- (112̄0) HgAlSbTe surface in R3m: ML-r2SCAN+rVV10 ionization potential 5.12 eV
- MgCN2 in Pna21, (201) surface: ML-r2SCAN ionization potential 5.30 eV
- Na3PBi2 in P21/c, (21-1) surface: ML-r2SCAN+rVV10 ionization potential 3.40 eV
- (101̄1) CaMn₂As₂ surface in P3̄m1: ML-r2SCAN ionization potential 3.78 eV
- Rb3LiPa3Te9Au2 in Cmcm, (011) surface: ML-r2SCAN+rVV10 ionization potential 4.00 eV
- (111̄) CaZr(AsO₄)₂ surface in C2/m: ML-r2SCAN+rVV10 ionization potential 7.60 eV
- (101̄0) BAs surface in P6₃mc: ML-r2SCAN+rVV10 ionization potential 4.91 eV
- (130) RbB₈I₂₁Cl₄ surface in Cm: ML-r2SCAN+rVV10 ionization potential 6.38 eV
- (100) ZnMnGeO₄ surface in Pnma: ML-r2SCAN+U+rVV10 ionization potential 4.62 eV
- BaP2Se4 in P21/c, (10-1) surface: ML-r2SCAN ionization potential 5.16 eV
- NiTiGeO5 in C2/c, (100) surface: ML-r2SCAN+U ionization potential 7.18 eV
- (11̄0) CaSi₂B₂O₈ surface in P1̄: ML-r2SCAN ionization potential 6.28 eV
- ScAl3Te6 in P-31c, (3-1-21) surface: ML-r2SCAN+rVV10 ionization potential 5.70 eV
- Rb2BaNb2O7 in I4/mmm, (100) surface: ML-r2SCAN+rVV10 ionization potential 4.04 eV
- (001) KAgAs₂Si₄O₁₄ surface in P2₁: ML-r2SCAN ionization potential 5.59 eV
- (22̄1) Mg₁₁Fe₂O₁₄ surface in P1̄: ML-r2SCAN ionization potential 4.32 eV
- (102) Na₂Zn₄TeS₆ surface in I4̄2m: ML-r2SCAN+rVV10 ionization potential 4.92 eV
- Y2S3 in C2/m, (20-1) surface: ML-r2SCAN ionization potential 6.41 eV
- (011̄) Nb₅Ga₃Fe₅Ag₂Sb₂Ru₃ surface in P1: ML-r2SCAN ionization potential 4.31 eV
- (101) Na₂PbO₂ surface in P1̄: ML-r2SCAN+rVV10 ionization potential 4.22 eV
- (331) CuBC₄N₄ surface in F4̄3m: ML-r2SCAN ionization potential 7.18 eV
- Sr6Bi2SbP in P-1, (01-1) surface: ML-r2SCAN+rVV10 ionization potential 3.05 eV
- (100) NbIn₂Cu₃O₇ surface in I23: ML-r2SCAN+rVV10 ionization potential 4.99 eV
- (010) Mn₃Co₂TaO₆ surface in C2/m: ML-r2SCAN ionization potential 3.76 eV
- BiMgGaSe4 in P4/nnc, (110) surface: ML-r2SCAN+rVV10 ionization potential 5.42 eV
- (021) Bi₄MgS₇ surface in Cm: ML-r2SCAN ionization potential 5.60 eV
- (010) C₁₅H₁₈O₃S₂ surface in Cc: ML-r2SCAN ionization potential 5.10 eV
- (103) CsGaSe₂ surface in I4̄2d: ML-r2SCAN ionization potential 4.74 eV
- (011̄1) BaAg₂S₂ surface in P3̄m1: ML-r2SCAN+rVV10 ionization potential 4.33 eV
- (010) Sn₂P₂Se₆ surface in P2₁/c: ML-r2SCAN+rVV10 ionization potential 5.63 eV
- (100) ZrNbN₃ surface in Pnma: ML-r2SCAN ionization potential 5.78 eV
- SrFe2(SO3)4 in P2/m, (10-1) surface: ML-r2SCAN+U ionization potential 6.58 eV